AgPa3O8 (Pm-3m) by ML-DFT (r2SCAN) -> estimated band gap 2.27 eV
La<sub>8</sub>Cu<sub>7</sub>MnO<sub>24</sub> (Pm-3m) by ML-hybrid DFT (HSE06) -> estimated band gap 0.00 eV